Ru2AlSn in P4/mmm / ML-r²SCAN / interband ε2 (0.5 eV): 19
V2Mn2Pd in P4/mbm / ML-r²SCAN / interband ε2 (0.5 eV): 54
La2ZnAu in Pnma / ML-r²SCAN / interband ε2 (0.5 eV): 83
PdPt3P4 in P2/m / ML-r²SCAN / interband ε2 (0.5 eV): 23